Estimates only: a machine-learned model predicted what each named method would give, and no value below is a calculation or measurement. Some random noise has been added.

The ML-predicted r2SCAN data give the relaxed work of separation (impurity left on the energetically preferred surface) for an overlayer of W(110) on Sr-terminated cubic perovskite-structured SrVO₃(001) with a sheet density of 1.0e15 N atoms per cm² at the buried interface (remark: not checked against measurements) as 1.4 J/m2.
The short answer is that the ML-predicted HSE06 binding energy (positive if they attract) (between neutral defects) for substitutional Na on the La site neighboring a vanadium interstitial in rhombohedral perovskite LAO is 6.44 eV.
For reference, the ML-predicted HSE06 trap binding energy (last interstitial only, all species neutral, positive if trapped) for a vacancy whose nearest neighbours include four Ga in α-Ge after capturing interstitial Mo is about 2.2 eV.
The binding energy (positive if they attract) (between neutral defects) that ML-predicted HSE06 assigns to a Mo_Ge-Al_i pair in diamond-cubic germanium is about 2.3 eV.
In this work, the bulk-to-interface transfer energy (dopant energy at the best interface site minus that in the semiconductor) for the CoSi/Si(111) interface with an interstitial Zn atom (remark: an idealized interface) at the ML-predicted r2SCAN level is -2.1 eV.
In the ML-predicted r2SCAN description of B on a host lattice site at the interface that SiGe(100) forms with Ni₂Si (remark: an idealized interface), the segregation energy per dopant atom is -1.1 eV.
As for the Zn(0001)/Al₂O₃(0001) (corundum type) interface with 8.9e14 atoms/cm² of O (remark: not checked against measurements), the relaxed separation work with ML-predicted r2SCAN comes out at 1.6 J/m2.
Checked the ML-predicted HSE06 binding energy of the complex for neutral pair from neutral constituents (positive if bound) for a pair made of a Cu monovacancy and the Au interstitial in cuprite (dicopper oxide) and got about 2.36 eV.
We consider the Hf_i defect at the interface between Ti₅Ge₃ and SiGe(110) (remark: an idealized interface), for which the ML-predicted r2SCAN solute segregation energy (energy with the dopant at its preferred interface site less that with it in the semiconductor) is about -1.6 eV.
The table lists the ML-predicted r2SCAN minimum segregation energy (interface minus semiconductor interior, at the most favourable site) for S at a site normally held by Si at the plane of contact between Pt₂Sn₃ and Si(111) (remark: an idealized interface) as -1.2 eV.
Question: For one O atom in an interstitial position at the interface of VNi₃ (relaxed from COD 1537762) on Si(110) (remark: an idealized interface), what is the interfacial segregation energy in ML-predicted r2SCAN? Answer: -0.8 eV.
System: Ru(0001)/HfO₂(1̄11) (baddeleyite type) with 4.6e14 Cl atoms per square centimetre between film and substrate (remark: not checked against measurements); functional: ML-predicted r2SCAN; separation energy per unit area (after relaxation, impurity kept on the side that minimizes the energy): 0.0 J/m2.
The entry for tungsten on a lattice site adjacent to interstitial fluorine (W<sub>Ge</sub>–F<sub>i</sub>) in germanium records the ML-predicted HSE06 binding energy (neutral pair from neutral constituents, positive means attraction) as about 1.5 eV.
For the complex binding energy (energy released on pairing) for neutral defects of a substitutional Ta impurity at the Si site complexed with O at an interstitial site in zincblende SiGe (modeled as an ordered alloy), ML-predicted HSE06 yields about 2.00 eV.
The entry for an extra C atom between lattice sites in the interfacial region of Ru₂Si/Ge(111) (remark: an idealized interface) records the ML-predicted r2SCAN energy of segregation (dopant at the optimal interface site minus dopant in the semiconductor) as -1.83 eV.
The short answer is that the ML-predicted r2SCAN+rVV10 film-substrate work of separation (including relaxation, with the impurity remaining on the surface where it is more stable) for the Mo(110)/rock salt-structured NbC(001) interface with 7.0e14 atoms/cm² of N (remark: this method has passed no lab check, and failed one on pairs that react) is 2.4 J/m2.
With ML-predicted r2SCAN, the dopant segregation energy (best interface site relative to the semiconductor interior, negative if the interface is preferred) for one W atom in an interstitial position at the boundary between Si(110) and a film of VN (remark: an idealized interface) is about -1.2 eV.
For Na on Si's site next to interstitial Mo in diamond cubic Si (Fd-3m), the ML-predicted HSE06 Eb (neutral pair from neutral constituents, > 0 is attractive) is about 2.8 eV.
